Values estimated by a neural network for materials that may not exist (not calculations):

With ML-HSE06 with spin–orbit coupling, we obtain for the junction between InAs and InAs0.1875P0.8125, (001) orientation, at the in-plane lattice constant of InSb (remark: this method failed a lab check) an electron barrier from the first layer into the second of 0.3 eV.